Estimated by a model fitted to DFT

SrP (10-10) on top of copper tantalum telluride (110) was studied in surrogate r2SCAN+rVV10, where its work of separation (WoS) equals 1.28 J/m². Fm-3m CaF2(110) on I-42m Cu2HgGeS4(110) was studied in surrogate r2SCAN+rVV10, where its work of separation (WoS) equals 0.42 J/m². Within surrogate r2SCAN+rVV10, V3B2 (110) on top of beryllium (10-11) is found to have a work of separation (WoS) of 4.42 J/m². YbHg (100) on top of copper cadmium tin sulfide (001) was studied in surrogate r2SCAN+rVV10 (remark: this method failed a lab check: work of separation), where its work of separation (WoS) equals 2.73 J/m². Within surrogate r2SCAN+rVV10, AlGaN2 (010) [wurtzite (10-10)] on top of magnesium hydride (110) is found to have a work of separation (WoS) of 1.65 J/m². FeAl6 (100) on top of zinc diselenide (110) was studied in surrogate r2SCAN+rVV10 (remark: this method failed a lab check: work of separation), where its work of separation (WoS) equals 2.03 J/m². Within surrogate r2SCAN+rVV10, CuAu3 (100) on top of AlInAs2 (001) [zincblende (100)] (remark: this method failed a lab check: work of separation) is found to have a work of separation (WoS) of 1.72 J/m². Within surrogate r2SCAN+rVV10, ditantalum boride (101) on top of lanthanum monotelluride (100) is found to have a work of separation (WoS) of 2.07 J/m². nickel monosilicide (001) on top of magnesium silicon nitride (100) was studied in surrogate r2SCAN+rVV10 (remark: this method failed a lab check: work of separation), where its work of separation (WoS) equals 3.15 J/m². F-43m ErNiSb(110) on C2/m BaBiO3(010) was studied in surrogate r2SCAN+rVV10, where its work of separation (WoS) equals 2.9 J/m². Within surrogate r2SCAN+rVV10, Nb3B2 (111) on top of LaCu2 (10-10) is found to have a work of separation (WoS) of 3.47 J/m². Within surrogate r2SCAN+rVV10, ScPt3 (100) on top of barium oxide (100) (remark: this method failed a lab check: work of separation) is found to have a work of separation (WoS) of 1.98 J/m². Within surrogate r2SCAN+rVV10, Pnma Pd3B(110) on R-3m HgIn(01-12) is found to have a work of separation (WoS) of 2.23 J/m². Ta3B2 (111) on top of manganese antimonide (10-10) was studied in surrogate r2SCAN+rVV10, where its work of separation (WoS) equals 2.87 J/m². niobium ditelluride (20-1) on top of β-W (111) was studied in surrogate r2SCAN+rVV10, where its work of separation (WoS) equals 2.46 J/m². Within surrogate r2SCAN+rVV10, tungsten disilicide (110) on top of titanium aluminum carbide 312 (0001) is found to have a work of separation (WoS) of 4.82 J/m². Within surrogate r2SCAN+rVV10, osmium (0001) on a titanium dioxide (001) (brookite type) substrate (remark: this method failed a lab check: a work of adhesion's change between two substrates) is found to have an interfacial cleavage energy of 1.48 J/m². Within surrogate r2SCAN+rVV10, Fm-3m YSe(100) on Pnma AlO2H(100) (remark: this method failed a lab check: work of separation) is found to have a work of separation (WoS) of 0.47 J/m². Within surrogate r2SCAN+rVV10, thulium (10-11) on top of tungsten carbide (10-11) is found to have a work of separation (WoS) of 3.79 J/m². Within surrogate r2SCAN+rVV10, Nb3Au (100) on top of HoRh (110) is found to have a work of separation (WoS) of 3.34 J/m². LiGa (100) on top of magnesium (10-10) was studied in surrogate r2SCAN+rVV10, where its work of separation (WoS) equals 1.43 J/m². rhodium silicide (111) on top of BaAg5 (0001) was studied in surrogate r2SCAN+rVV10, where its work of separation (WoS) equals 2.41 J/m². SrGa4 (112) on top of NdCd (100) was studied in surrogate r2SCAN+rVV10, where its work of separation (WoS) equals 1.96 J/m². magnesium (0001) on a pseudobrookite-structured tantalum(V) nitride (110) substrate was studied in surrogate r2SCAN+rVV10 (remark: this method failed its lab check), where its interfacial cleavage energy equals 1.14 J/m². Within surrogate r2SCAN+rVV10, P63/mmc NbSe2(0001) on R-3m TlErS2(0001) (remark: this method failed a lab check: work of separation) is found to have a work of separation (WoS) of 0.26 J/m². osmium (0001) on a cubic perovskite-structured potassium tantalate (110) substrate was studied in surrogate r2SCAN+rVV10 (remark: this method failed a lab check: a work of adhesion's change between two substrates), where its interfacial cleavage energy equals 1 J/m². Ba2ZnN2 (110) on top of Sr2PdO3 (001) was studied in surrogate r2SCAN+rVV10, where its work of separation (WoS) equals 0.69 J/m². P213 RhSi(100) on Pnnm PtO2(010) was studied in surrogate r2SCAN+rVV10 (remark: this method failed a lab check: work of separation), where its work of separation (WoS) equals 2.89 J/m². Within surrogate r2SCAN+rVV10, Pm-3m Ca3SnO(110) on R-3m CuAlO2(01-12) is found to have a work of separation (WoS) of 0.82 J/m². Within surrogate r2SCAN+rVV10, P63/mmc Pt2B(0001) on P63/mmc Ru(10-10) is found to have a work of separation (WoS) of 4.37 J/m². Within surrogate r2SCAN+rVV10, CuZn (110) on a rock salt-structured sodium fluoride (001) substrate (remark: this method failed a lab check: a work of adhesion's change between two substrates) is found to have an interfacial cleavage energy of 0.36 J/m². Pnma Nb2C(100) on Pmn21 Cu2MgSiSe4(010) was studied in surrogate r2SCAN+rVV10 (remark: this method failed a lab check: work of separation), where its work of separation (WoS) equals 2.13 J/m².